C₈H₁₆SnSe₈Ni [P1̄] was studied in ML-r²SCAN+rVV10, where its separation of the two highest valence bands in the VBM spin channel equals 0.164 eV.
Within ML-r2SCAN, Se₂TeBa [P2/m] is found to have a maximum ω_LO(Γ) of 215 cm⁻¹.
Within ML-r²SCAN+rVV10, NaLuF₄ [P2/c] is found to have an energy separation to the next conduction band of 1.51 eV.
Within ML-r²SCAN+U, SrRu2SbO8 [C2/m] is found to have a universal elastic anisotropy index of 1.85.